Surrogate-model predictions

Calculations on cubic HoTl(100) on a tetragonal Hf5Te4(100) substrate with estimated r2SCAN+rVV10 yield a work of separation of 1.6 J/m².
Calculations on cubic YPd3(111) on a tetragonal VNi3(112) substrate with estimated r2SCAN+rVV10 yield a work of separation of 3.8 J/m².
With estimated r2SCAN+rVV10, we obtain for Pd(111) on Ta2C(01−11) (anti-CdI2 structure) (remark: this method has passed no lab check, and failed one on pairs that react) a work of separation of 4.3 J/m².
Calculations on P4/mbm Nb3B2(110) on Pm-3n Nb3Ge(110) with estimated r2SCAN+rVV10 yield a work of separation of 5.4 J/m².
Calculations on Im-3m K(110) on P63/mmc BaAgSb(10-10) with estimated r2SCAN+rVV10 (remark: this method failed a lab check: work of separation) yield a work of separation of 0.4 J/m².
With estimated r2SCAN+rVV10, we obtain for a Zr(0001) coating on PtSi(111) (MnP type) (remark: this method has passed no lab check, and failed one on pairs that react) a work of separation of 4.2 J/m².
Calculations on P21/m MoTe2(001) on I4/mmm Th2N2Te(101) with estimated r2SCAN+rVV10 (remark: this method failed a lab check: work of separation) yield a work of separation of 0.6 J/m².
With estimated r2SCAN+rVV10, we obtain for hexagonal WN(0001) on a γ-Sr2GeSe4(100) substrate (remark: this method failed a lab check: work of separation) a work of separation of 1.3 J/m².